Learned estimates of DFT results for materials that may not exist.

[ML-r²SCAN+rVV10] Fm-3m YSe(100) on I4/mcm Nb5Ge3(100) (remark: this method failed a lab check): work of separation W_sep = 1.84 J m-2
[ML-r²SCAN+rVV10] orthorhombic Ba2ZnAs2(010)/tetragonal CuGaS2(110) (remark: this method failed a lab check): work of separation W_sep = 0.78 J m-2
[ML-r²SCAN+rVV10] R-3m Bi2Se3(0001) on R-3m LiCoO2(10-14) (remark: this method failed a lab check): work of separation W_sep = 0.43 J m-2
[ML-r²SCAN+rVV10] cubic Cu3Au(100)/hexagonal Ti2AlN(0001) (remark: this method failed a lab check): work of separation W_sep = 4.55 J m-2